According to ML-r²SCAN, quasi-harmonic to first order, Ca₃Ga₄O₉ in No. 35 has a mean linear thermal expansion coefficient at 300 K from r2SCAN of 7.2 ×10⁻⁶ K⁻¹. At the ML-r²SCAN with HSE06 band edges level, TiB on 4H-SiC(0001) (remark: this method failed a lab check) shows an electron barrier height of 1.00 eV. At the ML-r²SCAN+rVV10 level, Cd₁₆Be₃SnS₂₀ in No. 82 (at 300 K) shows an isotopically pure lattice thermal conductivity of 2.09 W m⁻¹ K⁻¹. According to ML-DFT-r2SCAN, ErCoZn in F-43m has a formation enthalpy of -0.14 eV atom⁻¹. At the ML-r²SCAN+rVV10 level, K₆La₂YNp₃Te₁₂ in No. 8 shows a formation enthalpy of -1.57 eV atom⁻¹. At the ML-HSE06 with spin–orbit coupling level, the interface of In₀.₁₂₅Al₀.₇₅Ga₀.₁₂₅N with GaN, coherently strained to (0001)-oriented AlN (remark: this method failed a lab check) shows a VBO (In₀.₁₂₅Al₀.₇₅Ga₀.₁₂₅N relative to GaN) of -0.42 eV. At the ML-DFT-r2SCAN level, tin dissolved at low concentration in V (vanadium) in No. 229 shows a solution energy E_sol (elemental solute reference) of -0.46 eV. According to ML-r²SCAN+rVV10, GaAgHgTe5Se in P-1 (temperature: 300) has an isotropic average of the lattice thermal conductivity tensor at 300 K without isotopic disorder (phonon Boltzmann equation, r2SCAN meta-GGA) of 0.58 W m⁻¹ K⁻¹. At the ML-DFT-r2SCAN level, Sc₂VNi₉ in No. 123 shows a plasma energy ħω_p of 2.61 eV. At the ML-r²SCAN+rVV10 with HSE06 band edges level, Au on O's site in ZnAs2O4 in P21/c (remark: further charges may be stable) shows a (+/0) CTL above the VBM of 1.95 eV. At the ML-DFT-r2SCAN level, Ni₅Zn in No. 189 shows an electrical resistivity at 300 K of 5.9 μΩ cm. According to ML-r²SCAN+rVV10 with HSE06 band edges, a cubic BAs(110)/hexagonal WSe₂(0001) stack has a VBO (BAs relative to WSe₂) of -0.23 eV. According to ML-r²SCAN+U, the O–Te antisite pair in rutile tellurium dioxide (charge: 0) has a formation energy of a pair of neighbouring anti-site defects of 4.96 eV. According to ML-r²SCAN+U, with HSE06's ε∞, MgInVO₄ in No. 76 has a static dielectric constant κ of 10.8. At the ML-DFT-HSE06 level, PbGa₂O₄ in No. 40 shows an optical dielectric constant of 3.65. According to ML-DFT-r2SCAN, a TiRu/diamond(110) stack has an areal energy density of the interface of 3.73 J/m^2. According to ML-r²SCAN+rVV10, Al₅PtMg₂ (101) in No. 139 has a surface energy σ of 1.11 J/m^2. At the ML-DFT-PBEsol level, ZrYIn₆ in No. 123 shows an electrical resistivity at 300 K of 16.2 μΩ cm. At the ML-DFT-r2SCAN level, the (1̄11) surface plane of Li₂SiO₃ (lithium metasilicate) in No. 1 shows a VBM depth below vacuum of 6.08 eV. At the ML-DFT-r2SCAN level, Ti₂IrPd₅ in No. 55 shows an estimated E_g of 0.00 eV. At the ML model of a dielectric-dependent hybrid with spin–orbit coupling level, Ba0.5Sr0.5ZrO3/PbHfO3 on Ba0.5Pb0.5HfO3(001) (remark: this method failed a lab check) shows a VBO (Ba₀.₅Sr₀.₅ZrO₃ relative to PbHfO₃) of -1.13 eV. At the ML-DFT-r2SCAN level, amorphous Ni60Ta22B18 (remark: a learned potential made the glass; the modulus is about 15% above a fully relaxed glass's) shows an E of 164 GPa. At the ML-DFT-r2SCAN level, MgNi₅Si₃ (121) in No. 62 shows an energy of nitrogen adsorption with the regularized-restored SCAN (r²SCAN) functional of -0.35 eV. At the ML-DFT-r2SCAN level, a Rh₂Si/4H-SiC(0001̄) stack shows an areal energy density of the interface of 1.36 J/m^2.